Surrogate-model predictions

At the ML-predicted HSE06 hybrid DFT level, the (Bi(C) + Bi(C)) complex in beta-SiC shows a binding energy Eb for Bi(C) (q = +1) + Bi(C) (q = +1) ⇌ (Bi(C)-Bi(C)) (q = +2) (positive if bound) of -0.54 eV.

At the surrogate HSE06 hybrid DFT level, the (Al(C) + Ni(i)) complex in cubic C (Fd-3m, No. 227) (remark: shallow levels aren't counted) shows a (+/0) charge transition level above the VBM of 0.92 eV.

At the ML-predicted HSE06 hybrid DFT level, the (Nb(Zr) + W(Zr)) complex in m-ZrO2 shows a binding energy Eb for Nb(Zr) (q = -1) + W(Zr) (q = -1) ⇌ (Nb(Zr)-W(Zr)) (q = -2) (positive if bound) of -0.08 eV.

According to estimated HSE06 hybrid DFT, Si on Sn's site next to Ta on Sn's site in α-SnO (P4/nmm) has a binding energy Eb for Si(Sn) (q = 0) + Ta(Sn) (q = +1) ⇌ (Si(Sn)-Ta(Sn)) (q = +1) (positive if bound) of 0.08 eV.

According to ML-HSE06 hybrid DFT, the (B(N) + Zr(B)) complex in hexagonal BN (remark: shallow levels aren't counted) has a (3+/+) charge transition level above the VBM of 0.4 eV.

At the surrogate HSE06 hybrid DFT level, C on P's site next to Sr on In's site in zinc-blende InP (F-43m) shows a binding energy Eb for neutral defects (positive if bound) of 0.89 eV.

At the estimated r2SCAN meta-GGA level, gold hopping between interstitial positions in wurtzite BeO (q = 0) shows a migration barrier of 0.75 eV.

According to ML-HSE06 hybrid DFT, the (Ta(Hf) + Co(i)) complex in monoclinic HfO2 has a binding energy Eb for Ta(Hf) (q = 0) + Co(i) (q = -1) ⇌ (Ta(Hf)-Co(i)) (q = -1) (positive if bound) of 0.55 eV.

According to surrogate HSE06 hybrid DFT, vanadium at a substitutional site complexed with a fluorine interstitial in Si-I has a binding energy Eb for vanadium(Si) (q = 0) + F(i) (q = -1) ⇌ (vanadium(Si)-F(i)) (q = -1) (positive if bound) of 0.82 eV.

At the surrogate HSE06 hybrid DFT level, Zn on Ga's site next to interstitial Mn in wurtzite GaN (P63mc) shows a binding energy Eb for Zn(Ga) (q = -1) + Mn(i) (q = +2) ⇌ (Zn(Ga)-Mn(i)) (q = +1) (positive if bound) of 1.6 eV.

At the surrogate HSE06 hybrid DFT level, Mg on Ge's site next to Sc on Ge's site in zinc-blende SiGe (F-43m) (an ordered alloy) shows a binding energy Eb for Fermi level at the valence band maximum (positive if bound) of 0.54 eV.

At the ML-HSE06 hybrid DFT level, the (Cl(N) + Mg(Al)) complex in wurtzite AlN (P63mc, No. 186) (remark: shallow levels aren't counted) shows a (+/0) charge transition level above the VBM of 5.26 eV.